Machine-learning estimates, not calculations

When a rhombohedral Ni₃Se₂(10-11)/cubic PtAl(100) junction is calculated with ML-estimated r2SCAN+rVV10, the separation work is 1.49 J m⁻².
We ran ML-estimated r2SCAN+rVV10 on Fm-3m HfC(100) on Cmcm Nb2B3(010) and found that its separation work is 5.31 J m⁻².
We ran ML-estimated r2SCAN+rVV10 on a tetragonal Sn(110)/tetragonal AgInS₂(110) junction (remark: this method failed a lab check: work of separation) and found that its separation work is 0.7 J m⁻².
When a hexagonal Ta₄AlC₃(0001)/orthorhombic CaBr₂(100) junction is calculated with ML-estimated r2SCAN+rVV10 (remark: this method failed a lab check: work of separation), the separation work is 0.85 J m⁻².
We ran ML-estimated r2SCAN+rVV10 on a γ′-Cu₃Al(100)/orthorhombic Hf₃AlN(001) junction and found that its separation work is 3.09 J m⁻².
We ran ML-estimated r2SCAN+rVV10 on an A15 Cr₃Si(111)/cubic NaF(100) junction (remark: this method failed a lab check: work of separation) and found that its separation work is 0.93 J m⁻².
When Pm-3m TiIr3(100) on C2/m As2Te3(001) is calculated with ML-estimated r2SCAN+rVV10 (remark: this method failed a lab check: work of separation), the separation work is 3 J m⁻².
When an orthorhombic PdSi(101)/cubic BaSe(100) junction is calculated with ML-estimated r2SCAN+rVV10 (remark: this method failed a lab check: work of separation), the separation work is 0.81 J m⁻².
When Pm-3m Ni3Ge(110) on F-43m ZnTe(110) is calculated with ML-estimated r2SCAN+rVV10 (remark: this method failed a lab check: work of separation), the separation work is 2.18 J m⁻².
We ran ML-estimated r2SCAN+rVV10 on a chalcopyrite ZnSnSb₂(100)/cubic CaS(100) junction and found that its separation work is 0.23 J m⁻².
When Pmn21 Ag3AsS4(010) on Pnnm Bi2O2S(110) is calculated with ML-estimated r2SCAN+rVV10, the separation work is 0.45 J m⁻².
We ran ML-estimated r2SCAN+rVV10 on a cubic NiAl(110)/tetragonal LaCuOSe(100) junction (remark: this method failed a lab check: work of separation) and found that its separation work is 1.55 J m⁻².
When a L12 ThRh₃(110)/spinel Mg₂GeO₄(110) junction is calculated with ML-estimated r2SCAN+rVV10 (remark: this method failed a lab check: work of separation), the separation work is 2.55 J m⁻².
We ran ML-estimated r2SCAN+rVV10 on MgWO₄(010) (wolframite type) with a CoAl(110) overlayer (remark: this method failed a lab check: a work of adhesion's change between two substrates) and found that its ideal work of separation (W_sep) is 0.83 J m⁻².
When P2/c YTaO4(001) on Pnnm OsP2(101) is calculated with ML-estimated r2SCAN+rVV10, the separation work is 1.02 J m⁻².
When a cubic ScAl₃(100)/tetragonal PbTiO₃(100) junction is calculated with ML-estimated r2SCAN+rVV10 (remark: this method failed a lab check: work of separation), the separation work is 2.13 J m⁻².
When a cubic CdS(110)/cubic TlBr(110) junction is calculated with ML-estimated r2SCAN+rVV10, the separation work is 0.63 J m⁻².
We ran ML-estimated r2SCAN+rVV10 on Fd-3m YRh2(110) on F-43m AlSb(110) (remark: this method failed a lab check: work of separation) and found that its separation work is 2.62 J m⁻².
We ran ML-estimated r2SCAN+rVV10 on Fm-3m LaMg3(111) on Fm-3m Rb2Te(111) (remark: this method failed a lab check: work of separation) and found that its separation work is 0.46 J m⁻².
We ran ML-estimated r2SCAN+rVV10 on a trigonal Ta₂C(10-10)/orthorhombic ZrSi(001) junction and found that its separation work is 4.29 J m⁻².
When an orthorhombic InS(100)/tetragonal InGaAs₂(100) [zincblende (110)] junction is calculated with ML-estimated r2SCAN+rVV10, the separation work is 0.76 J m⁻².
When an orthorhombic BaAu₂P₄(001)/rhombohedral CaCN₂(01-12) junction is calculated with ML-estimated r2SCAN+rVV10, the separation work is 0.56 J m⁻².
We ran ML-estimated r2SCAN+rVV10 on a cubic CoSi₂(110)/cubic LaCd(100) junction and found that its separation work is 3.12 J m⁻².
When a bcc Cr(100)/bcc W(100) junction is calculated with ML-estimated r2SCAN+rVV10, the separation work is 4.21 J m⁻².